Estimates for ideal, clean interfaces

formula & functional & remark & result \\
\hline
ZrN(100) (Fm$\bar{3}$m) deposited on ZrAl$_3$(101) (I4/mmm) & ML-predicted r²SCAN+rVV10 & - & work of separation (WoS) 2.2 J/m^2 \\
Zr(0001) on ZnGa2O4(001) (spinel structure) & ML-predicted r²SCAN+rVV10 & this method failed a lab check: a work of adhesion's change between two substrates & interfacial cleavage energy 2.9 J/m^2 \\
Co$_2$AlSi$_2$(01$\bar{1}$1) (P$\bar{3}$m1) deposited on NdPt$_2$(110) (Fd$\bar{3}$m) & ML-predicted r²SCAN+rVV10 & - & work of separation (WoS) 3.1 J/m^2 \\
CoSi(100) (P2$_1$3) deposited on PbCl$_2$(100) (Pnma) & ML-predicted r²SCAN+rVV10 & this method failed a lab check: work of separation & work of separation (WoS) 0.9 J/m^2 \\
ZrTe$_3$(10$\bar{1}$) (P2$_1$/m) deposited on Pt$_3$Ge(112) (I4/mcm) & ML-predicted r²SCAN+rVV10 & - & work of separation (WoS) 1.8 J/m^2 \\
Cr(110) (Im$\bar{3}$m) deposited on MgF$_2$(110) (P4$_2$/mnm) & ML-predicted r²SCAN+rVV10 & this method failed a lab check: work of separation & work of separation (WoS) 0.8 J/m^2 \\
YbHg(100) (Pm$\bar{3}$m) deposited on RbCl(110) (Fm$\bar{3}$m) & ML-predicted r²SCAN+rVV10 & this method failed a lab check: work of separation & work of separation (WoS) 0.4 J/m^2 \\
Mg(0001) on HfO2(101) (tetragonal zirconia structure) & ML-predicted r²SCAN+rVV10 & this method failed a lab check: a work of adhesion's change between two substrates & interfacial cleavage energy 0.6 J/m^2 \\
Pt$_3$Sn(111) in contact with B-ended YB$_2$(0001) & ML-predicted r²SCAN+rVV10 & this method has passed no lab check, and failed one on pairs that react & interfacial cleavage energy 4 J/m^2 \\
CuAu(110) (P4/mmm) deposited on Pt$_3$Si(10$\bar{1}$) (C2/m) & ML-predicted r²SCAN+rVV10 & - & work of separation (WoS) 2.8 J/m^2 \\
ScAlN$_2$(010) (Pmc2$_1$) [wurtzite (10-10)] deposited on ScTaO$_4$(010) (P2/c) & ML-predicted r²SCAN+rVV10 & - & work of separation (WoS) 1.8 J/m^2 \\
AuSn$_4$(110) (Ccce) deposited on W(110) (Im$\bar{3}$m) & ML-predicted r²SCAN+rVV10 & - & work of separation (WoS) 2.9 J/m^2 \\
ZrS(001) (P4/nmm) deposited on BaTe$_3$(001) (P$\bar{4}$2$_1$m) & ML-predicted r²SCAN+rVV10 & this method failed a lab check: work of separation & work of separation (WoS) 0.5 J/m^2 \\
NiAl(111) (Pm$\bar{3}$m) deposited on Rh(111) (Fm$\bar{3}$m) & ML-predicted r²SCAN+rVV10 & - & work of separation (WoS) 4.4 J/m^2 \\
ScSb(100) (Fm$\bar{3}$m) deposited on SrZrO$_3$(010) (Pnma) & ML-predicted r²SCAN+rVV10 & this method failed a lab check: work of separation & work of separation (WoS) 1.3 J/m^2 \\
Ti$_2$C(110) (Fd$\bar{3}$m) deposited on ZnSe$_2$(110) (Pa$\bar{3}$) & ML-predicted r²SCAN+rVV10 & this method failed a lab check: work of separation & work of separation (WoS) 4.1 J/m^2 \\